Properties predicted by machine learning for known or invented materials (not calculations).

[ML-r2SCAN+rVV10] a-Al-Mg-Y-O-N (cation ratio Al:Mg:Y = 39:36:25, N/(N+O) = 0.23) (remark: a learned potential made the glass): per-atom formation energy = -2.8 eV/atom
[ML-DD-RSH-CAM] SrLaSbTe (#160), Tb_Sr defect (remark: further charges may be stable; 4f levels left out): (-/0) charge transition level above the VBM = 1.3 eV
[ML-r²SCAN] Sr5AuZn4 (P4/mmm): estimated E_gap = 0.0 eV
[ML-r2SCAN+U and HSE06] Zr2SiO6 (#13): static dielectric constant = 16
[ML-HSE06] RbK3(NO3)4 (#155): estimated E_gap = 4.9 eV
[ML-r2SCAN and r2SCAN+rVV10] TmOBr (#129): static dielectric constant = 12
[ML-r²SCAN] a-Si-Ti-O-N (cation ratio Si:Ti = 89:11, N/(N+O) = 0.23) (remark: a learned potential made the glass): estimated band gap (tail states included) = 2.2 eV
[ML-r²SCAN] LiAl2ZnMo2Os2 (#139): formation energy per atom = -0.2 eV/atom